A fitted model's guesses for real and hypothetical materials (not simulated directly):

a-Bi15Ta14.7Ti3.7O66.6 / ML-r²SCAN with HSE06's shift (remark: a learned potential made the glass; this method failed a lab check) / predicted E_Tauc: 4.0 eV
amorphous Pt57Si43 oxide / ML-r²SCAN with HSE06's shift (remark: a learned potential made the glass; this method failed a lab check) / predicted E_Tauc: 3.9 eV